Surrogate-model predictions

According to estimated r2SCAN+rVV10, the cubic zirconium nitride (100)/half-Heusler NdPdBi(100) interface (remark: this method failed a lab check: work of separation) has a W$_{sep}$ of 1.37 J m-2.
According to estimated r2SCAN+rVV10, Cmcm CaAg(010) on P2/c MgWO4(110) (remark: this method failed a lab check: work of separation) has a W$_{sep}$ of 1.17 J m-2.
At the estimated r2SCAN+rVV10 level, Fm-3m HfC(100) on R-3 BaSnF6(01-12) (remark: this method failed a lab check: work of separation) shows a W$_{sep}$ of 1.07 J m-2.
At the estimated r2SCAN+rVV10 level, the rhombohedral zirconium dichloride (0001)/silicon carbide (110) [F$\bar{4}$3m] interface shows a W$_{sep}$ of 0.33 J m-2.
At the estimated r2SCAN+rVV10 level, potassium(110) on top of cobalt disilicide (110) (remark: this method has passed no lab check, and failed one on pairs that react) shows a W$_{sep}$ of 1.28 J m-2.
According to estimated r2SCAN+rVV10, cobalt aluminide (110) on top of tantalum carbide (110) (remark: this method has passed no lab check, and failed one on pairs that react) has a W$_{sep}$ of 4.15 J m-2.
At the estimated r2SCAN+rVV10 level, the rhombohedral rubidium iodate (11$\bar{2}$0)/monoclinic gallium(III) selenide (010) interface shows a W$_{sep}$ of 0.56 J m-2.
According to estimated r2SCAN+rVV10, the hexagonal Ti$_2$AlC(0001)/orthorhombic yttrium orthoaluminate (110) interface (remark: this method failed a lab check: work of separation) has a W$_{sep}$ of 2.46 J m-2.
According to estimated r2SCAN+rVV10, the β′-TaRu(101)/tetragonal Ti$_5$Te$_4$(110) interface has a W$_{sep}$ of 2.04 J m-2.
At the estimated r2SCAN+rVV10 level, the tetragonal titanium diantimonide (101)/tetragonal Ta$_4$N$_5$(100) interface shows a W$_{sep}$ of 2.11 J m-2.
At the estimated r2SCAN+rVV10 level, the fcc silver(111)/cubic RbHgF$_3$(110) interface (remark: this method failed a lab check: work of separation) shows a W$_{sep}$ of 1.14 J m-2.
According to estimated r2SCAN+rVV10, Immm Rb2PtS2(011) on P63mc ZnS(10-10) has a W$_{sep}$ of 0.62 J m-2.
According to estimated r2SCAN+rVV10, the orthorhombic zirconium digermanide (001)/cubic beryllium selenide (110) interface (remark: this method failed a lab check: work of separation) has a W$_{sep}$ of 0.54 J m-2.
At the estimated r2SCAN+rVV10 level, the tetragonal niobium tetratelluride (100)/trigonal BaMg$_2$Sb$_2$(10$\bar{1}$1) interface (remark: this method failed a lab check: work of separation) shows a W$_{sep}$ of 0.45 J m-2.
According to estimated r2SCAN+rVV10, P3121 Se(10-10) on Cmce P(010) has a W$_{sep}$ of 0.27 J m-2.
According to estimated r2SCAN+rVV10, the α-Ti$_3$SiC$_2$(10$\bar{1}$2)/rhombohedral Zr$_3$O(11$\bar{2}$3) interface has a W$_{sep}$ of 3.67 J m-2.
According to estimated r2SCAN+rVV10, the tetragonal cobalt distannide (101)/4H silicon carbide (11$\bar{2}$0) interface (remark: this method failed a lab check: work of separation) has a W$_{sep}$ of 2.03 J m-2.
At the estimated r2SCAN+rVV10 level, vanadium(110) on top of Ti-terminated calcium titanate (010) (remark: this method failed a lab check: a work of adhesion's change between two substrates) shows a W$_{sep}$ of 2.82 J m-2.
At the estimated r2SCAN+rVV10 level, P6/mmm YSi2(11-20) on Pm-3m ZrRh3(110) shows a W$_{sep}$ of 4.21 J m-2.
According to estimated r2SCAN+rVV10, the fcc gold(110)/cubic FeNi$_3$(110) interface has a W$_{sep}$ of 3.22 J m-2.
At the estimated r2SCAN+rVV10 level, the cubic thorium mononitride (100)/rhombohedral iridium trifluoride (10$\bar{1}$4) interface (remark: this method failed a lab check: work of separation) shows a W$_{sep}$ of 4.64 J m-2.
According to estimated r2SCAN+rVV10, the hexagonal beryllium oxide (10$\bar{1}$0)/cubic barium selenide (100) interface has a W$_{sep}$ of 0.46 J m-2.
At the estimated r2SCAN+rVV10 level, Pnma FeB(001) on Pm-3m HoTl(111) shows a W$_{sep}$ of 2.73 J m-2.
According to estimated r2SCAN+rVV10, the α-Ti$_3$AlC$_2$(0001)/tetragonal iron palladium (101) interface has a W$_{sep}$ of 4.5 J m-2.